Estimated by a model fitted to DFT

ML-HSE06 gives a complex of F substituting for C and Pt replacing a Si atom in 4H-SiC a binding energy of the +2 complex of 2.52 eV. ML-estimated r2SCAN gives the +2 state of mobile interstitial Ca in LaAlO3 (rhombohedral) a hopping barrier for long-range diffusion of 1.64 eV. ML-predicted HSE06 gives the N_O-Na_Hf pair in polar orthorhombic HfO2 a binding energy of the neutral pair of 3.79 eV. ML-HSE06 gives a nearest-neighbor pair of an extra, interstitial F atom and a Be_i interstitial in monoclinic ZrO2 (P21/c) a neutral complex dissociation energy of 3.31 eV. ML-predicted r2SCAN predicts that interstitially diffusing Cu [+1] in WSe2 (bulk 2H) has a long-range migration barrier of 0.63 eV. surrogate HSE06 predicts that a complex of substitutional C on the F sublattice and Nb substituting for Ca in CaF2 (Fm-3m) (remark: shallow levels aren't counted) has a E(+5/+4) − E_VBM of 3.03 eV. estimated HSE06 gives the 1NN complex of interstitial H with the Sn_Ga substitutional defect in In0.5Ga0.5As, with In and Ga in alternate (001) planes (the real alloy is mostly random) a stabilization energy of the pair in Sn_Ga(+1) + H_i(+1) + 2 e⁻ → Sn_Ga–H_i(0) of -0.02 eV. estimated HSE06 predicts that W on the Zn site paired with a Zn vacancy in charge state -1 in zinc-blende ZnTe has an energy barrier for diffusion (excluding formation) of 1.69 eV. surrogate HSE06 predicts that the 1NN complex of one P atom in place of a host O atom with Nb on the Si sublattice in α-quartz SiO2 (remark: shallow levels aren't counted) has a 0/-1 level, VBM-referenced of 5.98 eV. ML-HSE06 gives Si substituting for Mo paired with Se occupying one S site at nearest-neighbour distance in 2H-MoS2 (P63/mmc) a complex binding energy, Se_S(0) + Si_Mo(-2) → Se_S–Si_Mo(-2) of -0.02 eV. estimated HSE06 gives the Cu_Al-V_Al pair in corundum (Al2O3) a complex binding energy for total charge -2 of 0.55 eV. ML-estimated HSE06 predicts that a F_O substitution next to interstitial copper in β-Ga2O3 (C2/m) has a binding energy of the complex formed via F_O(+1) + Cu_i(-1) → F_O–Cu_i(0) of 0.92 eV. ML-predicted HSE06 gives Fe on In's site next to Nb on Ga's site in InGaZnO4 (P2/m) (an ordered alloy) (remark: shallow levels aren't counted) a location of ε(+2/+1) above the valence band edge of 1.87 eV. estimated HSE06 predicts that a nearest-neighbor pair of the Ga vacancy and substitutional Hf on the Ga sublattice in hexagonal GaN (remark: shallow levels aren't counted) has a position of the +1/0 level above the VBM of 0.79 eV. ML-estimated HSE06 predicts that Be at a site normally held by Ge adjacent to one Cd atom in place of a host Ge atom in hexagonal GeO2 (remark: shallow levels aren't counted) has a E(+1/0) − E_VBM of 0.68 eV. surrogate HSE06 predicts that the Be_Ti-Nb_Ti complex in rutile TiO2 has a binding energy of the -2 complex of 0.14 eV. estimated r2SCAN gives substitutional Nb on the Be sublattice diffusing with a Be vacancy in charge state -2 in BeO (P63mc) (wurtzite) a diffusion barrier of 2.4 eV. ML-predicted HSE06 gives the Na-on-Zr substitution next to one N atom in an interstitial position in Hf0.5Zr0.5O2 in hafnia's polar orthorhombic form, with Hf and Zr in alternate (001) planes (remark: shallow levels aren't counted) a ε(-1/-2) referenced to the valence band edge of 2.63 eV. surrogate r2SCAN predicts that zirconium migration by the interstitial mechanism in GaSb (F-43m) (zinc-blende, charge +4) has a rate-limiting migration barrier of 1.76 eV. ML-HSE06 gives a single Zn atom replacing Ga and Ta substituting for Ga on neighbouring sites in zinc-blende GaAs a complex binding energy with E_F at the valence band's top of 0.57 eV. ML-estimated HSE06 gives a nearest-neighbor pair of interstitial F and Ca replacing an In atom in bixbyite In2O3 a binding energy (positive if they attract) (Ca_In(-1) + F_i(0) → Ca_In–F_i(-1)) of 0.55 eV. estimated HSE06 gives a V_Ce vacancy beside molybdenum on the cerium site in ceria (CeO2) (Fm-3m) an association energy for Mo_Ce(+2) + v_Ce(-2) → Mo_Ce–v_Ce(0) of 1.05 eV. ML-HSE06 gives a Ti atom occupying a C site beside an Al_C substitution in C (Fd-3m) (remark: shallow levels aren't counted) a 0/-1 charge-state transition energy above the VBM of 3.81 eV. ML-predicted HSE06 predicts that Re on La's site next to a vacancy of La in hexagonal La2O3 (P-3m1) (remark: shallow levels aren't counted) has a E(+1/0) − E_VBM of 2.14 eV. surrogate r2SCAN predicts that vacancy-mediated Zn_N (V_N partner) in WC-type TaN has a long-range migration barrier of 4.55 eV. ML-predicted HSE06 predicts that a nearest-neighbor pair of Sn in place of one Si atom and Si replacing a N atom in beta-Si3N4 (P63/m) (remark: shallow levels aren't counted) has a ε(+3/+2) referenced to the valence band edge of 1.05 eV. ML-HSE06 gives the Fe_In-Zn_In pair in zinc-blende InP a binding energy with the Fermi level at the conduction band's bottom of -0.33 eV. estimated HSE06 predicts that vacancy-mediated Hf_Zn (V_Zn partner) [0] in ZnSe (zinc-blende) has a migration barrier of 1.62 eV. estimated HSE06 predicts that a complex of an Al atom occupying a Si site and an extra, interstitial Cl atom in diamond cubic Si has a binding energy with the Fermi level at mid-gap of 1 eV. estimated HSE06 gives the S_P-Co_i complex in zinc-blende GaP (remark: shallow levels aren't counted) a CBM-referenced depth of ε(+2/+1) of 0.9 eV. estimated HSE06 gives one Sr atom in place of a host Si atom and substitutional Ti on the Hf site on neighbouring sites in hafnon, HfSiO4 a binding energy (Fermi level at mid-gap) of 0.93 eV. ML-estimated HSE06 predicts that the first-neighbour pair formed by the Ag_Ti substitutional defect and the In-on-Sr substitution in tetragonal SrTiO3 has a binding energy (positive if they attract) (Ag_Ti(0) + In_Sr(+1) → Ag_Ti–In_Sr(+1)) of 0.27 eV.